crystal & space group & method & remark & result \\
\hline
rhombohedral TlBiS$_2$(0001) on a rhombohedral Bi$_2$Te$_3$(0001) substrate & - & ML-r2SCAN+rVV10 & this method failed a lab check & interfacial work of separation 0.26 J/m2 \\
In$_{0.75}$Al$_{0.1875}$Ga$_{0.0625}$As$_{0.75}$Sb$_{0.25}$/In$_{0.0625}$Al$_{0.25}$Ga$_{0.6875}$Sb heterostructure on GaSb(001) & - & ML-HSE06+SOC & this method failed a lab check & valence band offset (first layer relative to the second layer) -0.37 eV \\
CdGa$_2$O$_4$ & Fd$\bar{3}$m & ML-r2SCAN+rVV10 & - & electron effective mass 0.231 mₑ \\
BaGeIn$_2$Te$_5$ & P$\bar{1}$ & ML-DFT (r2SCAN) & - & estimated bandgap 1.08 eV \\